Values estimated by a neural network

Within ML-DFT (r2SCAN), amorphous nickel-silicon-nitrogen-hydrogen (14 at.% Ni, 48 at.% Si, 11 at.% N and 27 at.% H, density 2.279 g/cm³) (remark: a learned potential made the glass) is found to have a static relative permittivity of 13.4.
Within ML-r²SCAN with HSE06 band edges, PtCoO2 on 3C-SiC(001) (remark: this method failed a lab check) is found to have a barrier height Φ_Bn of 0.35 eV.
Within ML-r²SCAN+rVV10, the (001) surface of PdH6N4O4 (space group P21/m) is found to have an E_vac − E_VBM of 5.28 eV.
Within ML-HSE06 with spin–orbit coupling, an In0.4375Al0.375Ga0.1875As0.9375P0.0625/GaAsSb (43.75% Sb) heterostructure on InP(001) (remark: this method failed a lab check) is found to have a valence band step from GaAs0.5625Sb0.4375 to In0.4375Al0.375Ga0.1875As0.9375P0.0625 of -0.57 eV.